Surrogate-model predictions

Formula; Space group; System; Method; Remark; Result
BN; F-43m; Be on B's site next to Re on B's site; ML-estimated DFT-HSE06; -; Eb (> 0 is attractive) for EF = Ev + Eg/2 1.22 eV
hexagonal La2O3; -; copper-oxygen pair (Cu_{La}–O_{i}); surrogate DFT-HSE06; -; Eb (> 0 is attractive) for neutral pair from neutral constituents 0.7 eV
2H-MoS2; -; manganese-hydrogen pair (Mn_{Mo}–H_{i}); ML-DFT-HSE06; shallow levels aren't counted; Ec − ε(+1/0) 1.3 eV
low quartz (SiO2); -; bromine-nitrogen pair (Br_{O}–N_{O}); ML-predicted DFT-HSE06; shallow levels aren't counted; ε(0/−2) − Ev 6.83 eV
ZrHfO4; No. 7; indium-zinc pair (In_{Zr}–Zn_{Zr}), ordered alloy structure; surrogate DFT-HSE06; shallow levels aren't counted; Ec − ε(+1/0) 5.01 eV
zircon-type ZrSiO4; -; N_{i} migration, q = +1; surrogate DFT-r2SCAN; -; migration barrier 2.01 eV
wurtzite AlN; -; vacancy-nickel pair (V_{N}–Ni_{i}); surrogate DFT-HSE06; -; Eb (> 0 is attractive) for V_{N}′ + Ni_{i}× -> (V_{N}–Ni_{i})′ 2.05 eV
baddeleyite (ZrO2); -; carbon-tin pair (C_{O}–Sn_{Zr}); estimated DFT-HSE06; -; Eb (> 0 is attractive) for C_{O}′′ + Sn_{Zr}× -> (C_{O}–Sn_{Zr})′′ 0.89 eV
wurtzite GaN; No. 186; phosphorus-potassium pair (P_{N}–K_{i}); surrogate DFT-HSE06; -; Eb (> 0 is attractive) for neutral pair from neutral constituents 0.18 eV
HfO2; No. 29; boron-magnesium pair (B_{Hf}–Mg_{Hf}); ML-DFT-HSE06; -; Eb (> 0 is attractive) for B_{Hf}′′ + Mg_{Hf}′′ -> (B_{Hf}–Mg_{Hf})′′′′ -0.26 eV
bixbyite In2O3; No. 206; aluminum-nitrogen pair (Al_{In}–N_{i}); ML-DFT-HSE06; shallow levels aren't counted; ε(0/−1) − Ev 2.44 eV
4H-SiC; -; pair made of chlorine substituting for carbon and vanadium in an interstitial position; ML-predicted DFT-HSE06; shallow levels aren't counted; ε(+3/+2) − Ev 0.96 eV
Si2N2O; No. 36; strontium-chromium pair (Sr_{Si}–Cr_{i}); surrogate DFT-HSE06; -; Eb (> 0 is attractive) for Sr_{Si}′′ + Cr_{i}• -> (Sr_{Si}–Cr_{i})′ 2.4 eV
CuAu-I ordered InGaAs2; P-4m2; Ag on In's site next to C on As's site, an ordered alloy; ML-estimated DFT-HSE06; shallow levels aren't counted; ε(−1/−2) − Ev 0.35 eV
zincite (ZnO); -; carbon-gallium pair (C_{O}–Ga_{Zn}); ML-DFT-HSE06; -; Eb (> 0 is attractive) for n-type limit, EF = Ec 1 eV
rutile TiO2; P42/mnm; As on Ti's site next to Hf on Ti's site; ML-predicted DFT-HSE06; -; Eb (> 0 is attractive) for As_{Ti}• + Hf_{Ti}× -> (As_{Ti}–Hf_{Ti})• 0.01 eV
orthorhombic NiSi; -; zinc–vacancy pair moving on the silicon sublattice; estimated DFT-r2SCAN; -; migration barrier 1.72 eV
InGaZnO4; P2/m; B on Ga's site next to Hf on Zn's site, an ordered alloy; surrogate DFT-HSE06; -; Eb (> 0 is attractive) for p-type limit, EF = Ev 0.04 eV
cubic GaP; -; beryllium-manganese pair (Be_{Ga}–Mn_{Ga}); ML-DFT-HSE06; -; Eb (> 0 is attractive) for Be_{Ga}′ + Mn_{Ga}′ -> (Be_{Ga}–Mn_{Ga})′′ -0.31 eV
zinc-blende CdTe; No. 216; fluorine-gallium pair (F_{Te}–Ga_{Cd}); ML-DFT-HSE06; -; Eb (> 0 is attractive) for F_{Te}• + Ga_{Cd}• -> (F_{Te}–Ga_{Cd})•• -0.15 eV
orthorhombic YF3; -; S_{i} migration, q = -2; ML-predicted DFT-r2SCAN; -; migration barrier 1.11 eV
β-Si3N4; -; pair made of beryllium in an interstitial position and vanadium in an interstitial position; ML-DFT-HSE06; shallow levels aren't counted; ε(+4/+3) − Ev 1.34 eV
rock-salt TiC; -; lutetium–vacancy pair moving on the titanium sublattice; estimated DFT-r2SCAN; -; migration barrier 5.18 eV
tetragonal SrTiO3; I4/mcm; Fe on Sr's site next to Y on Sr's site; ML-DFT-HSE06; shallow levels aren't counted; ε(+1/0) − Ev 2.96 eV
β-Ga2O3; C2/m; Mo on Ga's site next to Sn on Ga's site; ML-DFT-HSE06; -; Eb (> 0 is attractive) for Mo_{Ga}× + Sn_{Ga}• -> (Mo_{Ga}–Sn_{Ga})• -0.03 eV
diamond-cubic Ge; -; niobium-nitrogen pair (Nb_{Ge}–N_{i}); estimated DFT-HSE06; shallow levels aren't counted; ε(+1/0) − Ev 0.07 eV
2H-WS2; P63/mmc; Ga on W's site next to S on W's site; surrogate DFT-HSE06; -; Eb (> 0 is attractive) for Ga_{W}′′ + S_{W}× -> (Ga_{W}–S_{W})′′ 0.37 eV
alpha-Al2O3; -; aluminum-oxygen pair (Al_{i}–O_{i}); surrogate DFT-HSE06; -; Eb (> 0 is attractive) for Al_{i}••• + O_{i}′′ -> (Al_{i}–O_{i})• 3.96 eV
zinc-blende SiGe; -; silver-silicon pair (Ag_{Si}–Si_{i}), ordered alloy structure; estimated DFT-HSE06; -; Eb (> 0 is attractive) for EF = Ev + Eg/2 1.66 eV
argutite (GeO2); -; boron-niobium pair (B_{Ge}–Nb_{Ge}); estimated DFT-HSE06; shallow levels aren't counted; ε(+1/0) − Ev 0.25 eV
diamond-cubic Si; -; Zr_{i} migration, q = +1; ML-DFT-r2SCAN; -; migration barrier 2.25 eV
zircon-type HfSiO4; -; germanium-nickel pair (Ge_{Hf}–Ni_{i}); surrogate DFT-HSE06; -; Eb (> 0 is attractive) for Ge_{Hf}× + Ni_{i}× -> (Ge_{Hf}–Ni_{i})× 1.11 eV